Estimated by a model fitted to DFT

ML-predicted HSE06 gives the carbon-silver pair (C_N–Ag_B) in c-BN an Eb ((Ag_B-C_N) (q = -1) from Ag_B (q = 0) + C_N (q = -1), isolated defects minus complex) of 1.25 eV.
surrogate HSE06 predicts that the palladium-palladium pair (Pd_Si–Pd_Si) in Si (remark: shallow levels aren't counted) has a transition level ε(+1/+2) measured from the VBM of 0.05 eV.
surrogate HSE06 gives the tantalum-calcium pair (Ta_W–Ca_W) in 2H-WSe2 (remark: shallow levels aren't counted) a transition level ε(-1/0) measured from the VBM of 0.29 eV.
ML-predicted HSE06 gives the iron-nitrogen pair (Fe_i–N_As) in GaAs an Eb ((N_As-Fe_i) (q = +1) from N_As (q = 0) + Fe_i (q = +1), isolated defects minus complex) of 0.12 eV.